{"formula": "tetragonal MgSe", "sg": "No. 131", "xc": "ML-r2SCAN+rVV10", "phonon contribution to the Helmholtz free energy (T = 298 K) [meV per atom]": -20}
{"formula": "cubic Mg₆Pt₁₆Si₇", "sg": "No. 225", "xc": "ML-DFT-r2SCAN", "phonon contribution to the Helmholtz free energy (T = 298 K) [meV per atom]": -24}
{"formula": "monoclinic S₂Se₃Sr₆Te", "sg": "No. 12", "xc": "ML-r2SCAN+rVV10", "phonon contribution to the Helmholtz free energy (T = 298 K) [meV per atom]": -41}
{"formula": "tetragonal MnSn₂", "sg": "No. 140", "xc": "ML-DFT-r2SCAN", "phonon contribution to the Helmholtz free energy (T = 298 K) [meV per atom]": -50}
{"formula": "Ca10Mn2Sb7P", "sg": "Cm", "xc": "ML-DFT-r2SCAN", "phonon contribution to the Helmholtz free energy (T = 298 K) [meV per atom]": -38}
{"formula": "Rb2ClF6", "sg": "I4/mmm", "xc": "ML-DFT-r2SCAN", "phonon contribution to the Helmholtz free energy (T = 298 K) [meV per atom]": -20}
{"formula": "monoclinic BrCl₂Gd₃O₁₂Sb₆", "sg": "No. 14", "xc": "ML-DFT-r2SCAN", "phonon contribution to the Helmholtz free energy (T = 298 K) [meV per atom]": 8}
{"formula": "monoclinic BiFGeO₃", "sg": "No. 8", "xc": "ML-DFT-r2SCAN", "phonon contribution to the Helmholtz free energy (T = 298 K) [meV per atom]": 28}
{"formula": "ZrFeSb", "sg": "F-43m", "xc": "ML-DFT-r2SCAN", "phonon contribution to the Helmholtz free energy (T = 298 K) [meV per atom]": -19}
{"formula": "rhombohedral BeCaMgO₆Se", "sg": "No. 146", "xc": "ML-DFT-r2SCAN", "phonon contribution to the Helmholtz free energy (T = 298 K) [meV per atom]": 65}
{"formula": "monoclinic BrH₆N₂Na", "sg": "No. 15", "xc": "ML-r2SCAN+rVV10", "phonon contribution to the Helmholtz free energy (T = 298 K) [meV per atom]": 173}
{"formula": "monoclinic As₃Ca", "sg": "No. 12", "xc": "ML-r2SCAN+rVV10", "phonon contribution to the Helmholtz free energy (T = 298 K) [meV per atom]": -27}
{"formula": "monoclinic BiNb₇O₁₉", "sg": "No. 5", "xc": "ML-DFT-r2SCAN", "phonon contribution to the Helmholtz free energy (T = 298 K) [meV per atom]": 39}
{"formula": "monoclinic InO₄PTl₂", "sg": "No. 11", "xc": "ML-DFT-r2SCAN", "phonon contribution to the Helmholtz free energy (T = 298 K) [meV per atom]": 7}
{"formula": "orthorhombic S₄SeZn", "sg": "No. 23", "xc": "ML-r2SCAN+rVV10", "phonon contribution to the Helmholtz free energy (T = 298 K) [meV per atom]": -16}
{"formula": "cubic Co₂P₃V₃", "sg": "No. 229", "xc": "ML-DFT-r2SCAN", "phonon contribution to the Helmholtz free energy (T = 298 K) [meV per atom]": 23}
{"formula": "cubic Li₃S₄Sb", "sg": "No. 215", "xc": "ML-DFT-r2SCAN", "phonon contribution to the Helmholtz free energy (T = 298 K) [meV per atom]": 4}
{"formula": "monoclinic CaF₁₀S₂", "sg": "No. 15", "xc": "ML-r2SCAN+rVV10", "phonon contribution to the Helmholtz free energy (T = 298 K) [meV per atom]": 23}
{"formula": "monoclinic CsO₄SiY", "sg": "No. 11", "xc": "ML-DFT-r2SCAN", "phonon contribution to the Helmholtz free energy (T = 298 K) [meV per atom]": 35}
{"formula": "triclinic O₁₂S₃Ti₂", "sg": "No. 2", "xc": "ML-r2SCAN+U", "phonon contribution to the Helmholtz free energy (T = 298 K) [meV per atom]": 72}
{"formula": "tetragonal BeCd₄Te₅", "sg": "No. 82", "xc": "ML-r2SCAN+rVV10", "phonon contribution to the Helmholtz free energy (T = 298 K) [meV per atom]": -52}
{"formula": "monoclinic AsGa₄P₂Sb", "sg": "No. 7", "xc": "ML-DFT-r2SCAN", "phonon contribution to the Helmholtz free energy (T = 298 K) [meV per atom]": -10}
{"formula": "Li4PbPdO6", "sg": "Cm", "xc": "ML-DFT-r2SCAN", "phonon contribution to the Helmholtz free energy (T = 298 K) [meV per atom]": 41}
{"formula": "Ba4N2S", "sg": "Pca21", "xc": "ML-DFT-r2SCAN", "phonon contribution to the Helmholtz free energy (T = 298 K) [meV per atom]": -40}
{"formula": "tetragonal Mg₃N₄W", "sg": "No. 121", "xc": "ML-DFT-r2SCAN", "phonon contribution to the Helmholtz free energy (T = 298 K) [meV per atom]": 60}
{"formula": "VIn3", "sg": "Pm-3m", "xc": "ML-DFT-r2SCAN", "phonon contribution to the Helmholtz free energy (T = 298 K) [meV per atom]": -46}
{"formula": "tarapacaite (CrK₂O₄)", "xc": "ML-DFT-r2SCAN", "phonon contribution to the Helmholtz free energy (T = 298 K) [meV per atom]": 17}
{"formula": "hexagonal F₈K₄La₃Po₃Tl", "sg": "No. 194", "xc": "ML-DFT-r2SCAN", "phonon contribution to the Helmholtz free energy (T = 298 K) [meV per atom]": -37}
{"formula": "Hf3Mg2ZnNi3As6", "sg": "Ibam", "xc": "ML-r2SCAN+rVV10", "phonon contribution to the Helmholtz free energy (T = 298 K) [meV per atom]": -22}
{"formula": "Ba3Ga2SnO8", "sg": "P-3m1", "xc": "ML-DFT-r2SCAN", "phonon contribution to the Helmholtz free energy (T = 298 K) [meV per atom]": 15}
{"formula": "cubic AlAuNi₂", "sg": "No. 225", "xc": "ML-DFT-r2SCAN", "phonon contribution to the Helmholtz free energy (T = 298 K) [meV per atom]": -16}
{"formula": "monoclinic Er₃S₆Y", "sg": "No. 11", "xc": "ML-DFT-r2SCAN", "phonon contribution to the Helmholtz free energy (T = 298 K) [meV per atom]": -14}